Values estimated by a neural network (not simulated directly)

Te$_{0.75}$Ga$_{0.19}$As$_{0.06}$ glass
functional: ML-r2SCAN+D3
remark: a learned potential made the glass
predicted bandgap without tail states: 0.95 eV

silicon scandium aluminum oxynitride glass (Si$_{0.72}$Sc$_{0.22}$Al$_{0.06}$O$_{0.969}$N$_{0.594}$)
functional: ML-r2SCAN meta-GGA
remark: a learned potential made the glass
predicted bandgap with tail states: 3.12 eV

Te$_{0.58}$Ge$_{0.15}$S$_{0.15}$Sb$_{0.12}$ glass
functional: ML-HSE06 hybrid DFT
remark: a learned potential made the glass
predicted bandgap without tail states: 1.41 eV

amorphous La70As30 oxynitride with 36% N
functional: ML-HSE06 hybrid DFT
remark: a learned potential made the glass
predicted bandgap with tail states: 3.45 eV

silicon scandium oxynitride glass (Si$_{0.95}$Sc$_{0.05}$O$_{1.27}$N$_{0.47}$)
functional: ML-HSE06 hybrid DFT
remark: a learned potential made the glass
predicted bandgap with tail states: 4.48 eV

S$_{0.65}$Si$_{0.35}$ glass
functional: ML-HSE06 hybrid DFT
remark: a learned potential made the glass
predicted bandgap without tail states: 3.77 eV

S$_{0.68}$As$_{0.26}$Te$_{0.04}$Si$_{0.02}$ glass
functional: ML-HSE06 hybrid DFT
remark: a learned potential made the glass
predicted bandgap without tail states: 2.58 eV

silicon aluminum lanthanum oxynitride glass (Si$_{0.71}$Al$_{0.24}$La$_{0.05}$O$_{1.54}$N$_{0.21}$)
functional: ML-HSE06 hybrid DFT
remark: a learned potential made the glass
predicted bandgap with tail states: 4.91 eV